BaMgSnS4 (Fdd2), S vacancy; ML-HSE06 (remark: further charges may be stable); transition level above valence band (+1/0) 1.18 eV
GeC (P3m1), Al on C's site; ML-DD-RSH-CAM (remark: further charges may be stable); transition level above valence band (+1/0) 1.11 eV
AlGaP$_{2}$ (R3m), P self-interstitial ($\mathrm{P_{i}}$); ML-r2SCAN with HSE06 band edges (remark: further charges may be stable); transition level above valence band (+1/0) 0.96 eV
GeS$_{2}$ (germanium disulfide) (Fdd2), Sb replacing Ge (SbGe); ML-r2SCAN+rVV10 with HSE06 band edges (remark: further charges may be stable); transition level above valence band (+1/0) 1.74 eV
Ag$_{10}$Hf$_{4}$Se$_{13}$ (P$\bar{1}$), Nb replacing Hf (NbHf); ML-DD-RSH-CAM (remark: further charges may be stable); transition level above valence band (+1/0) 0.64 eV
AgInS$_{2}$ (silver indium sulfide) (Pna2$_{1}$), interstitial H ($\mathrm{H_{i}}$); ML-DD-RSH-CAM (remark: further charges may be stable); transition level above valence band (+1/0) 2.04 eV
MgSb2O4 (P42/mbc), F on O's site; ML-HSE06 (remark: further charges may be stable); transition level above valence band (+1/0) 3.06 eV
monoclinic Ga₂Ag₂Te₃S (C2, #5), samarium on the silver site; ML-r2SCAN+rVV10 with HSE06 band edges (remark: further charges may be stable; 4f levels left out); transition level above valence band (+1/0) 1.19 eV
Y$_{2}$TiO$_{5}$ (Pnma), Cl replacing O (ClO); ML-r2SCAN with HSE06 band edges (remark: further charges may be stable); transition level above valence band (+1/0) 4.25 eV
In$_{3}$GaP$_{4}$ (P$\bar{4}$3m), O replacing P (OP); ML-HSE06 (remark: further charges may be stable); transition level above valence band (+1/0) 1.28 eV
Sr$_{2}$Sn (Pnma), Sb replacing Sn (SbSn); ML-HSE06 (remark: further charges may be stable); transition level above valence band (+1/0) 0.57 eV
BS (boron monosulfide) (R$\bar{3}$m), F replacing S (FS); ML-HSE06 (remark: further charges may be stable); transition level above valence band (+1/0) 1.02 eV
Li$_{2}$GaAlTe$_{4}$ (Pm), F replacing Te (FTe); ML-r2SCAN+rVV10 with HSE06 band edges (remark: further charges may be stable); transition level above valence band (+1/0) 0.86 eV
Mg$_{3}$ZnO$_{4}$ (Pmmm), F replacing O (FO); ML-r2SCAN with HSE06 band edges (remark: further charges may be stable); transition level above valence band (+1/0) 4.80 eV
Y$_{6}$WO$_{12}$ (R$\bar{3}$), interstitial H ($\mathrm{H_{i}}$); ML-DD-RSH-CAM (remark: further charges may be stable); transition level above valence band (+1/0) 4.31 eV
BaIn$_{2}$Se$_{4}$ (Fddd), K replacing In (KIn); ML-r2SCAN+rVV10 with HSE06 band edges (remark: further charges may be stable); transition level above valence band (+1/0) 0.62 eV